Crystal, Symmetry, Method, Result
AcO₄V, "I4₁/amd, #141", ML-r2SCAN meta-GGA, electronic part of the relative permittivity (εel) 3.7
CaCoCu₃O₁₁Si₃, "P1̄, #2", ML-HSE06 hybrid DFT, electronic part of the relative permittivity (εel) 3.3
AgO₈V₃, "C2/m, #12", ML-r2SCAN+U and HSE06, electronic part of the relative permittivity (εel) 5.3
Dy₂O₆S, "C2/c, #15", ML-r2SCANh, electronic part of the relative permittivity (εel) 3.4
P₂PdS₈Tl₄, "P1̄, #2", ML-HSE06 hybrid DFT, electronic part of the relative permittivity (εel) 6.0
Ba10RuO11, Pm, ML-HSE06 hybrid DFT, electronic part of the relative permittivity (εel) 4.1
Be3Ga6Si2GeAs12, Cc, ML-r2SCAN meta-GGA, r2SCAN high-frequency relative permittivity 11
BKO₆Si₂, "P2₁2₁2₁, #19", ML-HSE06 hybrid DFT, electronic part of the relative permittivity (εel) 2.4
LaIrSe3, Pbcm, ML-r2SCAN meta-GGA, electronic part of the relative permittivity (εel) 14
CaGe₂S₅, "Cmce, #64", ML-HSE06 hybrid DFT, electronic part of the relative permittivity (εel) 5.1
BCuHO₁₂S₃, "P1̄, #2", ML-HSE06 hybrid DFT, electronic part of the relative permittivity (εel) 2.5
BrCsO₃U, "P2₁/m, #11", ML-r2SCAN meta-GGA, electronic part of the relative permittivity (εel) 3.4
As₄Br₂Cl₄F₇K₃O, "P1, #1", ML-HSE06 hybrid DFT, electronic part of the relative permittivity (εel) 2.5
Ba₄GeO₈Sn, "Fd3̄m, #227", ML-HSE06 hybrid DFT, electronic part of the relative permittivity (εel) 3.9
As₆BeK₄Mn₄S₄, "P2₁/c, #14", ML-r2SCAN meta-GGA, r2SCAN high-frequency relative permittivity 6.9
CdO₆PuSc, "P3m1, #156", ML-r2SCAN meta-GGA, r2SCAN high-frequency relative permittivity 5.9